Learned estimates of DFT results for real and hypothetical materials (not first-principles results).

According to ML-r2SCAN+D3, amorphous Ga12Si11Ba63Se14 (remark: a learned potential made the glass) has a formation energy of -1.3 eV/atom.
According to ML-r2SCAN, ScNbO4 in I41/amd has a hole effective mass mh* of 2.7 mₑ.
According to ML-r2SCAN+rVV10, monolayer PdSe2 on Co(0001) has a work of adhesion W_adh for rigid separation of 3.0 J m⁻².
At the ML-r2SCAN level, Mg6AuSb in P4/mmm shows a bare plasma frequency ωpl of 5.9 eV.
At the ML-r2SCAN with hybrid band edges level, amorphous P0.7Nd0.3O2.2 on In2AsP (remark: a learned potential made the glass; this method failed a lab check; 4f levels left out) shows a conduction band offset (P0.7Nd0.3O2.2 relative to In2AsP) of 4.8 eV.
According to ML-r2SCAN, CdSnAsP in I212121 has an electronic contribution to the dielectric constant of 13.
According to ML-r2SCAN+D3, Si7Ge4Te89 glass (remark: a learned potential made the glass) has a formation energy of 0.1 eV/atom.
According to ML-r2SCAN+rVV10, Sb18Ge18Se40S24 glass (remark: a learned potential made the glass) has a formation energy of -0.2 eV/atom.
At the ML model of a dielectric-dependent hybrid + SOC level, the NaSbO3/KTaxNb1−xO3 (x = 0.5) heterojunction, strained to SrTiO3 (001) (remark: this method failed a lab check) shows a valence band offset (NaSbO3 relative to KTa0.5Nb0.5O3) of -0.7 eV.
According to ML-r2SCAN, Co2MoIn in P4/mmm has a modulus of rigidity of 83 GPa.
At the ML-r2SCAN+U and HSE06 level, V5Fe4Mo2O25 in P4bm shows an electronic contribution to the dielectric constant of 4.2.
At the ML-r2SCAN level, a (0001)-oriented surface of MnB2 in P6/mmm shows a work function φ of 3.9 eV.